Within ML-r2SCAN, SrCaO(O2) in P4/nmm (remark: without LO-TO splitting) is found to have a maximum zone-center phonon frequency (no LO-TO splitting) of 920 cm^-1. Within ML-r2SCAN, As1 Ga2 In1 Mg5 Pd5 in P4/mmm is found to have a ρ(300 K) of 15.7 μΩ-cm. Within ML-r2SCAN, Mg11 Rh1 Sr1 in C2/m is found to have a ρ(300 K) of 18.2 μΩ-cm. Within ML-LDA, Ge2 U1 Zr1 in R-3m is found to have a bulk modulus K of 123 GPa. SiGe (110) with a MoPt2Si3 overlayer was studied in ML-r2SCAN, where its interfacial energy σ equals 0.81 J m-2. Within ML-r2SCAN, O48 Pb16 Pd1 Ti15 in I4mm is found to have a modulus of rigidity of 46.0 GPa. Within ML-r2SCAN+rVV10, a (110) slab of SnTe2 (tin ditelluride) in I-4 is found to have a surface energy γ of 0.32 J m-2. Within ML-HSE06, the (111) surface of CaPr2BeO5 in Pna21 (from the bulk band edges) (remark: 4f levels left out) is found to have an ionization potential of 5.90 eV.